ScAg3Bi2Se6 (Cmc21) was studied in ML-DFT-r2SCAN, where its mean electron effective mass equals 0.50 m_e.
Ta(110) on top of B-type pentoxide-type Ta2O5(110) was studied in ML-r²SCAN+rVV10 with HSE06 band edges, where its electron barrier equals 0.69 eV.
Within ML-DFT-r2SCAN, Al12VCrW2 (Cmc21, #36) is found to have a predicted band gap of 0.00 eV.
OsAl15Sc8W8 (C2, #5) was studied in ML-r²SCAN+rVV10, where its formation energy equals -0.31 eV/atom.
Within ML-DFT-r2SCAN, largely disordered Si3Ni on amorphous ZrO2 (remark: a learned potential made the glass; this method failed a lab check) is found to have an effective work function of 3.81 eV.
Within ML-r²SCAN, quasi-harmonic to first order, Co5Ni (Pmm2, #25) is found to have a mean linear thermal expansion at 300 K by r2SCAN of 11.9 10⁻⁶/K.
Within ML-DFT-r2SCAN, RhNbO4 (P2/c, #13) (temperature: 300) is found to have a mean lattice thermal conductivity with one isotope of each element at 300 K by the Boltzmann equation in r2SCAN of 15.8 W/(m K).
Within ML-DFT-r2SCAN, Li2PdO3 (P63cm, #185) is found to have a predicted band gap of 1.76 eV.
a Zr3W/amorphous ZrO2 gate stack was studied in ML-DFT-r2SCAN (remark: a learned potential made the glass), where its unrelaxed work of separation equals 3.99 J/m².
The (001) surface of Ca2Fe3LiGe4 (P1) was studied in ML-DFT-r2SCAN, where its surface energy equals 0.99 J/m2.
InMoF6 (Fm-3m, #225) was studied in ML-DFT-r2SCAN, where its shear modulus equals 34.8 GPa.
MgGa2Se4 (Pbam, #55) was studied in ML-r²SCAN+rVV10, where its hole mass equals 1.00 m_e.
N at the Se position in MgZnTeSe (R3m, #160) was studied in ML-DFT-HSE06 (remark: further charges may be stable), where its transition level above valence band (0/-1) equals 0.12 eV.
Within ML-r²SCAN+rVV10, CsRbGdTe6Pt3 (I212121, #24) is found to have a predicted band gap of 0.13 eV.
Within ML-DFT-r2SCAN, Mn2AlFeO8(11-20) surface (P3m1, #156) is found to have a surface energy of 0.98 J/m2.
Within ML-DFT-r2SCAN, the (01-11) surface of BiGaO3 (R-3c) is found to have an ionization energy of 5.84 eV.
Within ML-DFT-r2SCAN, SrLa4PRh2 (P-6) is found to have a plasma frequency of 1.83 eV.
Zr4TaWTc4C5(001) surface (Pma2, #28) was studied in ML-DFT-PBEsol, where its surface energy equals 1.85 J/m2.
amorphous zirconium niobium silicon bismuth oxide (Nb/(Zr+Nb+Si+Bi) = 0.21, Si/(Zr+Nb+Si+Bi) = 0.14, Bi/(Zr+Nb+Si+Bi) = 0.07) was studied in ML-r²SCAN with HSE06's shift (remark: a learned potential made the glass; this method failed a lab check), where its predicted Tauc gap equals 4.39 eV.
Within ML-r²SCAN+rVV10, Cu4Hg3Pb3Se4S4 (C2/c, #15) (remark: without LO-TO splitting) is found to have a highest zone-center phonon frequency of 300 cm-1.
2L-NiSnTe was studied in ML-r²SCAN+rVV10 (remark: this method failed a lab check), where its work of separation equals 0.485 J/m².
YMo (P4/nmm, #129) was studied in ML-DFT-PBEsol, where its shear modulus equals 40.4 GPa.
Within ML-DFT-r2SCAN, the Cu3Se2/β-Ga2O3(001) interface is found to have an interface energy of 1.34 J/m².
Sr3Ta2O8 (R-3m, #166) was studied in ML-DFT-r2SCAN, where its electronic permittivity by r2SCAN equals 3.33.
Within ML-DFT-r2SCAN, Ca2Pd2Sn (R-3m, #166) is found to have a shear modulus of 21.5 GPa.
Within ML-DFT-r2SCAN, amorphous Zr44Mo40Hf16 oxynitride with 12% N (remark: a learned potential made the glass) is found to have a static dielectric constant of 20.2.
Within ML-r²SCAN+rVV10, Rb3Gd2ScO6 (C2/m, #12) is found to have a predicted band gap of 3.77 eV.
Within ML-DFT-r2SCAN, Ta14W (P42/mnm) is found to have a plasma frequency of 2.52 eV.
Ti6CuAg2(10-11) surface (P-62m, #189) was studied in ML-DFT-r2SCAN, where its surface energy equals 1.82 J/m2.
an InGaAs (50% In)/AlAs heterostructure, strained to InP (001) was studied in ML-HSE06+SOC (remark: this method failed a lab check), where its hole barrier from the first layer into the second equals 0.40 eV.
Within ML-PBE0, K3BiNi2O6 (C2/m) (remark: without LO-TO splitting) is found to have a highest zone-center phonon frequency of 536 cm-1.
Within ML-DFT-r2SCAN, Y21Mg2Zr2Pd9(1-10) surface (P1, #1) is found to have a work function of 3.22 eV.